Surrogate-model predictions

α-Al2O3, Cu atom occupying an Al site next to N at an O site by surrogate HSE06 (remark: shallow levels aren't counted) → transition level for 0/-1 relative to the VBM 2.03 eV
4H-SiC [P63mc], nearest-neighbor pair of a N atom occupying a C site and a Cl_C substitution by ML-predicted HSE06 (remark: shallow levels aren't counted) → 0/-1 level, VBM-referenced 3.11 eV
bulk 2H-WS2, nearest-neighbour pair of a single K atom replacing W and one Re atom in place of a host W atom by ML-estimated HSE06 → stabilization energy of the pair in K_W(-3) + Re_W(+1) → K_W–Re_W(-2) 1.49 eV
rhombohedral perovskite LaAlO3, complex of Ag substituting for La and a Ge_La substitution by surrogate HSE06 (remark: shallow levels aren't counted) → +1/0 level relative to the VBM 0.71 eV
hexagonal La2O3 [P-3m1], nearest-neighbor pair of a Li_i interstitial and an extra, interstitial Cl atom by estimated HSE06 (remark: shallow levels aren't counted) → ε(+3/+2) − E_V 0.18 eV
rock-salt MgO, first-neighbour pair formed by an empty O lattice site and the Ca-on-Mg substitution by ML-predicted HSE06 → binding energy of the pair in charge state +2 0.12 eV
HfSiO4 [I41/amd], Ag on Si's site next to Mg on Hf's site by ML-predicted HSE06 → binding energy (positive if they attract) (Ag_Si(0) + Mg_Hf(-1) → Ag_Si–Mg_Hf(-1)) 1.26 eV
α-quartz SiO2, Hf on Si's site next to Li on Si's site by ML-HSE06 → complex binding energy, Hf_Si(0) + Li_Si(-2) → Hf_Si–Li_Si(-2) 0.77 eV
rock-salt TiN, Zn_N with a neighbouring V_N by ML-predicted r2SCAN → long-range migration barrier 3.37 eV
Si2N2O, -2 state of He_i, orthorhombic by ML-predicted r2SCAN → migration barrier 0.92 eV
germanium, Li atom at an interstitial site beside substitutional Pd on the Ge sublattice by ML-estimated HSE06 → energy lowering upon pairing, Pd_Ge(-2) + Li_i(+1) → Pd_Ge–Li_i(-1) 0.77 eV
wurtzite GaN, first-neighbour pair formed by an extra N atom between lattice sites and a single Lu atom replacing Ga by ML-predicted HSE06 → neutral binding energy 0.4 eV
zinc-blende ZnS, F at an interstitial site and one K atom in an interstitial position side by side by ML-HSE06 (remark: shallow levels aren't counted) → thermodynamic +1/0 level above the valence band 0.12 eV
GaP [F-43m], interstitial tungsten diffusion, zinc-blende, charge +2 by ML-HSE06 → migration energy 1.57 eV
crystalline InGaZnO4, with Ga and Zn ordered in rows, Ga_Zn substitutional defect directly beside a single Ca atom replacing In by surrogate HSE06 → binding energy for E_F pinned at mid-gap 0.36 eV
HfZrO4 [Pc], Br_O-Cd_Hf pair, an ordered alloy by ML-predicted HSE06 → binding energy (positive if they attract) (Br_O(-1) + Cd_Hf(-2) → Br_O–Cd_Hf(-3)) 0.81 eV
In0.5Ga0.5As, with In and Ga in alternate (001) planes (the real alloy is mostly random), Sr_Ga-W_Ga complex by ML-estimated HSE06 → defect-pair binding energy for Sr_Ga(-1) + W_Ga(+1) → Sr_Ga–W_Ga(0) 0.31 eV
argutite (GeO2), one Cu atom in an interstitial position paired with the Cu interstitial at nearest-neighbour distance by ML-predicted HSE06 → complex binding energy, Cu_i(+2) + Cu_i(+2) → Cu_i–Cu_i(+4) -0.98 eV
monoclinic HfO2, Mn at an interstitial site paired with substitutional Nb on the Hf site at nearest-neighbour distance by ML-HSE06 → pair binding energy (Nb_Hf(+1) + Mn_i(+2) → Nb_Hf–Mn_i(+3)) -0.28 eV
wurtzite AlN [P63mc], N vacancy directly beside the Mn_Al substitutional defect by estimated HSE06 → E_B (neutral) 3.46 eV
bixbyite In2O3, extra, interstitial F atom beside a Cu atom at an interstitial site by surrogate HSE06 → charge-conserving binding energy for Cu_i(+1) + F_i(-1) → Cu_i–F_i(0) 0.74 eV
diamond cubic Si, H_Si-In_Si pair by ML-estimated HSE06 → charge-conserving binding energy for H_Si(-1) + In_Si(0) + h⁺ → H_Si–In_Si(0) 1.43 eV
zinc-blende SiGe [F-43m], single P atom replacing Si directly beside interstitial Li, an ordered alloy by ML-HSE06 → binding energy (positive if they attract) (Fermi level at the valence band's top) -0.4 eV
bulk hexagonal BN, Ca-on-B substitution and Cr at an interstitial site on neighbouring sites by estimated HSE06 → binding energy, neutral complex from neutral partners 4.27 eV